Predictions of a model fitted to DFT for real and hypothetical materials (not calculations).

two-layer TiCl2 slab | ML-r2SCAN+rVV10 (remark: this method failed a lab check) | work of separation: 0.198 J/m²
amorphous Si0.7Ga0.3O1.85 on InGaP2 | ML-r2SCAN with hybrid band edges (remark: a learned potential made the glass; this method failed a lab check) | electron barrier: 2.42 eV
intermetallic WCrPt14 (P4/mmm), W–Cr antisite pair, charge: 0 | ML-r²SCAN | energy to exchange two nearby atoms: -0.08 eV
NiP3 on GaN (0001) | ML-r²SCAN | interface energy: 1.58 J/m²
cubic ZnGa2O4 (111)/TiO2 (112) [I4_1/amd] junction | ML-r2SCAN+rVV10 with HSE06 band edges | valence offset (film less substrate): 1.03 eV
calcium manganese nickel germanide CaMnNiGe2 (I-4m2), Ge vacancy migration, path: the easiest | ML-r2SCAN on a learned potential's paths | migration barrier: 1.06 eV
melt-quenched amorphous CuAuP (atomic ratio Cu:Au:P = 72:22:6) | ML-r²SCAN (remark: a learned potential made the glass) | formation energy: 0.02 eV/atom
glassy GaSeS (atomic ratio Ga:Se:S = 16:51:33) | ML-r2SCAN+D3 (remark: a learned potential made the glass) | estimated gap without tail states: 1.35 eV